{"formula": "Nb5VO15", "sg": "P-1, triclinic", "xc": "ML-DFT-r2SCAN", "static ε_r": 43.0}
{"formula": "Mg2CaWO6", "sg": "P21/c", "xc": "ML-DFT-r2SCAN", "static ε_r": 23.7}
{"formula": "AgAsN2", "sg": "I-42d, tetragonal", "xc": "ML-DFT-r2SCAN", "static ε_r": 12.0}
{"formula": "PbHo2Te4", "sg": "Pmm2, orthorhombic", "xc": "ML-DFT-r2SCAN", "static ε_r": 35.3}
{"formula": "Mg4Zn11BeS16", "sg": "I-42m, tetragonal", "xc": "ML-r2SCANh", "static ε_r": 7.7}
{"formula": "Ba6PtTe2O12Cl2", "sg": "P-3m1, trigonal", "xc": "ML-r2SCAN and HSE06", "static ε_r": 14.9}
{"formula": "Bi16TiSn15O56", "sg": "P-1, triclinic", "xc": "ML-DFT-r2SCAN", "static ε_r": 45.3}
{"formula": "CuInMo2O8", "sg": "C2/c, monoclinic", "xc": "ML-DFT-r2SCAN", "static ε_r": 22.5}
{"formula": "Li3Al8Fe4H9O24", "sg": "I-4", "xc": "ML-r2SCANh", "static ε_r": 9.0}
{"formula": "PrCrF6", "sg": "Fm-3m, cubic", "xc": "ML-r2SCAN+U and HSE06", "static ε_r": 5.34}
{"formula": "LaCuNb2O7", "sg": "P4/mmm, tetragonal", "xc": "ML-DFT-r2SCAN", "static ε_r": 66}
{"formula": "Ra6LuAl(BO3)6", "sg": "Pnma, orthorhombic", "xc": "ML-DFT-r2SCAN", "static ε_r": 11.4}
{"formula": "Fr3Ge2Te6As3Pb7", "sg": "R3m, rhombohedral", "xc": "ML-r2SCAN+rVV10", "static ε_r": 45.1}
{"formula": "SbO(AsO4)", "sg": "C2/c", "xc": "ML-DFT-r2SCAN", "static ε_r": 7.9}
{"formula": "Sr3Pa4Cu2O14", "sg": "C2, monoclinic", "xc": "ML-DFT-r2SCAN", "static ε_r": 18.5}
{"formula": "KNa4Cl5", "sg": "Cc", "xc": "ML-DFT-r2SCAN", "static ε_r": 6.04}
{"formula": "Na10Ti3Ge2O15", "sg": "C2/m, monoclinic", "xc": "ML-DFT-r2SCAN", "static ε_r": 16.7}
{"formula": "YAgS2", "sg": "P-42_1m, tetragonal", "xc": "ML-r2SCAN and r2SCAN+rVV10", "static ε_r": 15.7}
{"formula": "YScO3 (yttrium orthoscandate)", "sg": "Ibca, orthorhombic", "xc": "ML-PBE0", "static ε_r": 15.3}
{"formula": "CsTbS2", "sg": "R-3m, rhombohedral", "xc": "ML-r2SCAN and r2SCAN+rVV10", "static ε_r": 11.8}
{"formula": "ordered K0.5Li0.5ZnTe2", "sg": "Pmn2_1, orthorhombic", "xc": "ML-DFT-r2SCAN", "static ε_r": 11.2}
{"formula": "Na2W3S4", "sg": "R-3, rhombohedral", "xc": "ML-DFT-r2SCAN", "static ε_r": 13.5}
{"formula": "MnSiS3", "sg": "R-3c, rhombohedral", "xc": "ML-PBEsol+U", "static ε_r": 11.8}
{"formula": "SrYInO4", "sg": "Pca21", "xc": "ML-DFT-HSE06", "static ε_r": 15.3}